WMn4Ni8Cd8 in P4/m, (121) surface
functional: ML-r2SCAN
work function φ: 4.36 eV